# Approximate values from a learned model for possibly hypothetical materials (not first-principles results)

We ran ML-DFT (r2SCAN) on Cu<sub>5</sub>Fe<sub>10</sub>Se<sub>8</sub>S<sub>4</sub> (space group P4mm) and found that its largest atom-resolved magnetic moment is 3.27 μB. We ran ML-r2SCAN + spin-orbit coupling on VWAgO<sub>6</sub> (space group C2/m) and found that its linear spin-splitting coefficient of the conduction band is 0.0000 eV Å. We ran ML-DFT (r2SCAN) on In<sub>2</sub>RhRu (space group Fm-3m) and found that its θ<sub>D</sub> is 367 K. When Ho<sub>4</sub>Si<sub>2</sub>O<sub>7</sub>S<sub>3</sub> (space group I4<sub>1</sub>/amd) is calculated with ML-r2SCAN shifted to the HSE06 gap, the ideal solar cell efficiency for a 0.5 μm thick absorber with direct absorption only is 0.0 %. When AuIr<sub>2</sub>Ga<sub>2</sub>ZnY<sub>2</sub> (space group I4<sub>1</sub>md) is calculated with ML-DFT (r2SCAN), the bulk modulus is 119 GPa. We ran ML-DFT (r2SCAN) on SnLaSi (space group Cmcm) and found that its optical reflectivity R at 550 nm is 49.7 %. When PtVSr<sub>2</sub>O<sub>6</sub> (space group P2<sub>1</sub>/c) is calculated with ML-DFT (r2SCAN), the bulk modulus is 173 GPa. We ran ML-DFT (r2SCAN) on Co<sub>2</sub>CdO<sub>4</sub> spinel and found that its integrated IR intensity (strongest peak) is 2193 km/mol. We ran ML-DFT (r2SCAN) on GaW<sub>2</sub>P<sub>3</sub>O<sub>12</sub> (space group R-3c) and found that its electron effective mass along c is 8.8 mₑ. When Cu<sub>8</sub>Mn<sub>15</sub>Y<sub>10</sub>Ge<sub>12</sub>As<sub>5</sub> (space group P-3m1) is calculated with ML-DFT (r2SCAN), the Young's modulus is 138 GPa. When Co<sub>2</sub>CaO<sub>4</sub> (space group Fd-3m) is calculated with ML-DFT (r2SCAN), the band gap pressure coefficient is 7 meV/GPa. When TlPt2Si2 (space group C2/m) is calculated with ML-DFT (r2SCAN), the stiffness coefficient c<sub>11</sub> is 155 GPa.